These calculated values have been blurred a little, so none is exact

| compound | space group | system | functional | remark | result |
|---|---|---|---|---|---|
| HfZrO4 | Pc | Si on the Hf site beside a F_O substitution, an ordered alloy | approximate HSE06 | some electrons of F_O–Si_Hf(-3) may be the host's own; some electrons of F_O–Si_Hf(-5) may be the host's own; F_O–Si_Hf(-5) may not be converged | ε(-3/-5) − E_V 5.38 eV |
| beta-Ga2O3 | C2/m | complex of indium substituting for gallium and titanium at a gallium site | approximate HSE06 | - | binding energy (positive if they attract) (Fermi level at the host's own trapped hole's level) -0.06 eV |
| 3C-GaP | - | one H atom in an interstitial position in the first coordination shell of the N-on-P substitution | approximate HSE06 | - | binding energy (positive if they attract) (N_P(0) + H_i(0) → N_P–H_i(0)) 1.33 eV |
| Al2O3 | C2/m | 0 state of Ni_int, θ-phase | approximate HSE06 | - | long-range migration barrier (along [0 1 0]) 0.52 eV |
| 4H-SiC | - | As substituting for Si directly beside Sc occupying one Si site | approximate HSE06 | - | neutral binding energy 3.13 eV |
| ZnS | F-43m | +2 state of Ca in interstitial configuration, zinc-blende | approximate r2SCAN | - | kinetic barrier to long-range diffusion (in all three dimensions) 0.58 eV |
| hexagonal GaN | - | In on Ga's site next to a vacancy of N | approximate HSE06 | - | binding energy evaluated at the valence band's top -0.04 eV |
| bixbyite In2O3 | - | Mg on In's site next to Mg on In's site | approximate HSE06 | the host may rearrange around Mg_In–Mg_In(+1) | transition level above valence band (+1/0) -0.1 eV |